formula	functional	remark	result
a-Sn0.41Hf0.27Se0.18Te0.14	ML-r2SCAN+rVV10	a learned potential made the glass	Young's modulus 48.7 GPa
rhombohedral Pt3Te4(0001) contact to orthorhombic GaO2H(100)	ML-r2SCAN+rVV10 with HSE06 band edges	this method failed a lab check	electron barrier 1.58 eV